# Output of a DFT surrogate (not simulated directly)

ML-r2SCAN run on ErBi2O4Br (P4/mmm) finished: hole effective mass along the c axis = 0.93 m_e
ML-r2SCAN run on Ru2Si (I4/mmm) finished: phonon free energy Fph(200 K) = 27.8 meV atom⁻¹
ML-HSE06+SOC run on Al0.3125Ga0.6875P/Al0.5Ga0.5As0.375P0.625 on AlP(001) finished: predicted Eg(first layer) = 2.21 eV
ML-r2SCAN run on O5Pt (P-62m) finished: stiffness coefficient c11 = 104 GPa
ML-r2SCAN run on MnNi5Se (P4/mmm) finished: logarithmic derivative of the magnetic moment with respect to volume = 0.55
ML-r2SCAN run on Zn5LaIn4 (P4/mmm) finished: intensity reflection coefficient at 650 nm = 74.2 %
ML-r2SCAN run on LiNbO3 (P-43m) finished: dE_g/dP = 16 meV/GPa
ML-r2SCAN+rVV10 and r2SCAN run on Sr3Te2O (P-3m1) finished: electron polaron effective mass = 0.53 m_e